Approximate values from a learned model for materials that may not exist (not simulated directly).

We ran ML-r2SCAN meta-GGA on amorphous indium silicon titanium oxide (Si/(In+Si+Ti) = 0.2, Ti/(In+Si+Ti) = 0.15) (remark: a learned potential made the glass) and found that its static relative permittivity is 14.6.
When a-AlBON (25.7 at.% Al, 18.6 at.% B, 34.6 at.% O and 21.2 at.% N) is calculated with ML-r2SCAN meta-GGA (remark: a learned potential made the glass), the static relative permittivity is 7.5.
We ran ML-r2SCAN meta-GGA on amorphous Si68Sn32 oxynitride with 51% N (remark: a learned potential made the glass) and found that its static relative permittivity is 11.3.
We ran ML-r2SCAN meta-GGA on amorphous La63Si30Ti7 oxide (remark: a learned potential made the glass) and found that its static relative permittivity is 18.5.
We ran ML-r2SCAN meta-GGA on amorphous Al70La19Co11 oxide (remark: a learned potential made the glass) and found that its static relative permittivity is 12.5.
We ran ML-r2SCAN meta-GGA on amorphous Si35Te46In19 (remark: a learned potential made the glass) and found that its static relative permittivity is 17.1.
When amorphous Hf83W17 oxynitride with 43% N is calculated with ML-r2SCAN meta-GGA (remark: a learned potential made the glass), the static relative permittivity is 23.2.
When a-ZrHfBaON (26.2 at.% Zr, 6.7 at.% Hf, 6.3 at.% Ba, 38.3 at.% O and 22.5 at.% N) is calculated with ML-r2SCAN meta-GGA (remark: a learned potential made the glass), the static relative permittivity is 23.5.